Neural-network predictions for materials that may not exist (not calculations).

According to ML-r2SCAN, MoTa<sub>4</sub> (I4/m, no. 87) has a transverse sound speed of 2.11 km/s. At the ML-r2SCAN+rVV10 shifted to the HSE06 gap level, AgB<sub>28</sub>C<sub>9</sub>N<sub>24</sub>Rb<sub>7</sub> (P-1, no. 2) shows a Abbe number of 21.8.